## CsCr₅S₈ (space group C2/m), Sb substituting for Cr
ML-r²SCAN+rVV10 with HSE06 band edges results
remark: further charges may be stable
(0/-1) acceptor level above the valence band: 1.7 eV

## BaYAgS₃ (space group Cmcm), Ba-on-Y antisite
ML-HSE06 results
remark: further charges may be stable
(0/-1) acceptor level above the valence band: 0.1 eV

## BaCa2Bi2 (space group P-3m1), Li on Ca's site
ML-HSE06 results
remark: further charges may be stable
(0/-1) acceptor level above the valence band: 0.1 eV

## K₃Y₃AgMg₄GaSe₃S₉ (space group P1), vacancy on the Se sublattice
ML-r²SCAN+rVV10 with HSE06 band edges results
remark: further charges may be stable
(0/-1) acceptor level above the valence band: 2.8 eV

## BaGeSi₃O₉ (space group P6̄c2), N substituting for O
ML-r²SCAN with HSE06 band edges results
remark: further charges may be stable
(0/-1) acceptor level above the valence band: 2.4 eV

## ZrO₂ (space group Pbca), Mn substituting for Zr
ML-HSE06 results
remark: further charges may be stable
(0/-1) acceptor level above the valence band: 1.9 eV

## KSc(SO₄)₂ (space group P3̄m1), Li substituting for Sc
ML-HSE06 results
remark: further charges may be stable
(0/-1) acceptor level above the valence band: 0.9 eV

## SrSiB6O12 (space group P2/c), Li on Sr's site
ML-HSE06 results
remark: further charges may be stable
(0/-1) acceptor level above the valence band: 0.9 eV

## C₉H₁₅BN₈ (space group P1̄), N-on-B antisite
ML-DD-RSH-CAM results
remark: further charges may be stable
(0/-1) acceptor level above the valence band: 5.3 eV

## SiSe₂ (space group P2₁/c), N substituting for Se
ML-HSE06 results
remark: further charges may be stable
(0/-1) acceptor level above the valence band: 0.8 eV

## Si₂(GeN₂)N₂ (space group Aea2), native Si interstitial
ML-r²SCAN with HSE06 band edges results
remark: further charges may be stable
(0/-1) acceptor level above the valence band: 3.9 eV

## Mg₆TiO₈ (space group Fm3̄m), vanadium substituting for Ti
ML-r²SCAN with HSE06 band edges results
remark: further charges may be stable
(0/-1) acceptor level above the valence band: 4.1 eV

## SrAl₄P₇ (space group C2/c), native P interstitial
ML-DD-RSH-CAM results
remark: further charges may be stable
(0/-1) acceptor level above the valence band: 1.1 eV

## Sc₂Se₃ (space group Fddd), N substituting for Se
ML-r²SCAN with HSE06 band edges results
remark: further charges may be stable
(0/-1) acceptor level above the valence band: 0.0 eV

## CaSiN₂ (space group Pna2₁), N-on-Ca antisite
ML-DD-RSH-CAM results
remark: further charges may be stable
(0/-1) acceptor level above the valence band: 2.0 eV

## BaGe₂P₂ (space group P4₂mc), Co substituting for P
ML-r²SCAN with HSE06 band edges results
remark: further charges may be stable
(0/-1) acceptor level above the valence band: 0.6 eV